Machine-learning estimates, not calculations

When the HfGe2 (010) [Cmcm]/PdAs2 (100) [Pa-3] interface is calculated with ML-predicted r2SCAN+rVV10, the separation work is 2.3 J/m2.
We ran ML-predicted r2SCAN+rVV10 on the PdSi (011) [Pnma]/GeTe (11-20) [R3m] interface (remark: this method failed a lab check: work of separation) and found that its separation work is 1.2 J/m2.
When the ScTaO4 (010) [P2/c]/ZrGeO4 (001) [I41/a] interface is calculated with ML-predicted r2SCAN+rVV10, the separation work is 2.3 J/m2.
We ran ML-predicted r2SCAN+rVV10 on I4/mmm In(101) on P-3m1 Mg3Sb2(01-11) (remark: this method failed a lab check: work of separation) and found that its separation work is 0.6 J/m2.
We ran ML-predicted r2SCAN+rVV10 on the Nb2C (100) [Pnma]/HfN (100) [Fm-3m] interface and found that its separation work is 3.3 J/m2.
When the Co2B (211) [I4/mcm]/AlTi4N3 (0001) [P63/mmc] interface is calculated with ML-predicted r2SCAN+rVV10, the separation work is 5.6 J/m2.
We ran ML-predicted r2SCAN+rVV10 on the PdAs2 (111) [Pa-3]/TiRu (111) [Pm-3m] interface and found that its separation work is 4.2 J/m2.
When the BiGaO3 (001) [Pcca]/ZnO (10-10) [P63mc] interface is calculated with ML-predicted r2SCAN+rVV10, the separation work is 1.1 J/m2.